ML estimates for known or invented materials (not first-principles results):

TiC on β-Ga2O3(-201) / ML-r2SCAN with HSE06 band edges (remark: this method failed a lab check) / n-type SBH: -0.31 eV
ZrOs on InGaAs2(001) / ML-r2SCAN with HSE06 band edges (remark: this method failed a lab check) / n-type SBH: -0.21 eV
TaPt3/InP(001) contact / ML-r2SCAN with HSE06 band edges (remark: this method failed a lab check) / n-type SBH: 0.41 eV
Ir2Si/InAlP2(110) contact / ML-r2SCAN with HSE06 band edges (remark: this method failed a lab check) / n-type SBH: 1.04 eV
ScIn3/InAlP2(001) contact / ML-r2SCAN with HSE06 band edges (remark: this method failed a lab check) / n-type SBH: 0.79 eV
Be/H-terminated diamond(001) contact / ML-r2SCAN with HSE06 band edges (remark: this method failed a lab check) / n-type SBH: 4.91 eV
Hf5Sn3/Si(001) contact, with segregated O / ML-r2SCAN with HSE06 band edges (remark: this method failed a lab check) / n-type SBH: 0.32 eV
SnP3/AlGaN2(0001) contact / ML-r2SCAN with HSE06 band edges (remark: this method failed a lab check) / n-type SBH: 1.27 eV
Ti3Rh5/GaN(0001) contact / ML-r2SCAN with HSE06 band edges (remark: this method failed a lab check) / n-type SBH: 0.86 eV
HfH2/Si(110) contact / ML-r2SCAN with HSE06 band edges (remark: this method failed a lab check) / n-type SBH: 0.35 eV
RuB2/AlGaAs2(001) contact / ML-r2SCAN with HSE06 band edges (remark: this method failed a lab check) / n-type SBH: 0.87 eV
TaPd2/InAlAs2(001) contact / ML-r2SCAN with HSE06 band edges (remark: this method failed a lab check) / n-type SBH: 0.59 eV